Estimates, from a fitted model

# ML-estimated bulk modulus [GPa]
Ni2O 179
LaPt0.42Si1.58 101
V2PIr 238
Mn2GaC (P63/mmc, no. 194) 145
CrAsO3 (chromic arsenite) 85
Mg0.8658Mn0.0962Al0.098Si0.94O2.989 149
Sc2Zn2CdSe5S 53
CaAs4O11 (P6322, no. 182) 87
ScPdGa2 110
Mo0.97Fe0.03 262
Ta2CdO6 183
La2.95Fe0.05TiBi5 61
Sr(TeN3)2 32.1
PN6 10.6
Fe2O6Ba3 98
Sr15CeSe3S14 53
MnCuPd (F-43m, no. 216) 123
CaCu6 96
Ca3Hf3V6Te2O28 77
Sm6V2Cu3Mo6O29 112
Bi2TeBr 37.1
GdAgSn (P63mc, no. 186) 68
Mn2.43Fe0.47Ca0.12Al1.683Ga0.297Sn3O12 171
Ba3Cr2(SiO4)3 (Ia-3d, no. 230) 124